Machine-learning estimates for materials that may not exist (not first-principles results)

ML-HSE06 run on BaBi2O4 (space group Pnma), Ba on Bi's site (remark: further charges may be stable) finished: transition level above valence band (0/-1) = 0.7 eV
ML-r2SCAN with HSE06 band edges run on Lu₅InS₉ (space group P1̄), Zn at the Lu position (Zn_{Lu}) (remark: further charges may be stable) finished: transition level above valence band (0/-1) = 0.5 eV
ML-r2SCAN with HSE06 band edges run on orthorhombic calcium stannate, Li at the Ca position (Li_{Ca}) (remark: further charges may be stable) finished: transition level above valence band (0/-1) = 1.1 eV
ML-HSE06 run on SrO₃ (space group Aea2), H in an interstitial position (Hᵢ) (remark: further charges may be stable) finished: transition level above valence band (0/-1) = 1.1 eV